Formula	Theory	Result
P21/c Sr2B2O5(001) on Im-3 CoSb3(110), fit 2	ML-r2SCAN+rVV10 with HSE06 band edges	valence-band edge of Sr2B2O5 above that of CoSb3 -3.5 eV
R-3 MnTiO3(10-14) on P63/mmc BN(0001)	ML-r2SCAN+rVV10 with HSE06 band edges	valence-band edge of MnTiO3 above that of BN 0.2 eV